None of the values below was calculated or measured; each is a machine-learned estimate of what the named method would yield. Some random noise has been added.

This section concerns the complex formed by an Al vacancy and interstitial H in B3 AlAs, whose pairing energy (positive = bound) for neutral pair from neutral constituents in surrogate hybrid DFT (HSE06) is about 3.27 eV.
For a Pd–Ru defect pair (Pd_i–Ru_i) in α-quartz germanium dioxide (P3121, trigonal), surrogate hybrid DFT (HSE06) gives the binding energy E_b for neutral pair from neutral constituents (isolated defects minus complex) as about 1.5 eV.
The Eb (positive = bound) for neutral pair from neutral constituents for B-site La complexed with an interstitial Li atom in B1 N1 (No. 216), according to surrogate hybrid DFT (HSE06), is 0.18 eV.
The surrogate hybrid DFT (HSE06) result for the binding energy (positive if they attract) (between neutral defects) of La on Ge's site next to Se on O's site in rutile GeO2 (P42/mnm) is 0.6 eV.
The pairing energy (> 0 is attractive) for neutral defects that surrogate hybrid DFT (HSE06) assigns to the O–Br complex (O_i–Br_O) in alpha-quartz SiO2 (P3221, #154) is 3.8 eV.
In the case of a pair made of an interstitial Ru atom and O-site Sb in rutile tin dioxide (P4₂/mnm, #136), the association energy (neutral defects, energy released on pairing) from surrogate hybrid DFT (HSE06) is about 1.32 eV.
With surrogate hybrid DFT (HSE06), the pairing energy for neutral defects (energy cost of separating the pair) for the V_O–Hf_Ge pair in α-quartz germanium dioxide (No. 152) is about -0.3 eV.
What does surrogate hybrid DFT (HSE06) give for the binding energy E_b for neutral defects (> 0 is attractive) of the P_O–Sr_Hf center in HfSiO4 (I4_1/amd)? 3.1 eV.
If you need the E$_b$ for neutral pair from neutral constituents (positive means attraction) for W on Ce's site next to interstitial vanadium in ceria (CeO2) (Fm-3m), surrogate hybrid DFT (HSE06) gives 1.8 eV.
Within surrogate hybrid DFT (HSE06), the complex binding energy (neutral defects, positive means attraction) for a vacancy on the S sublattice adjacent to substitutional P on the Mo site in 2H-MoS2 (P6_3/mmc, #194) comes to about 2.3 eV.
The binding energy (neutral defects, > 0 is attractive) that surrogate hybrid DFT (HSE06) assigns to a defect pair of the Ru interstitial and Y-site W (Ru_i–W_Y) in cubic yttrium oxide is 3.0 eV.
The table lists the surrogate hybrid DFT (HSE06) binding energy (positive if they attract) (between neutral defects) for interstitial Nb next to interstitial W in C (Fd-3m) as about 5.3 eV.
In surrogate hybrid DFT (HSE06), the binding energy of the complex for neutral defects (energy cost of separating the pair) associated with the C_i–Ba_C center in cubic C (Fd-3m, No. 227) is about 3.27 eV.
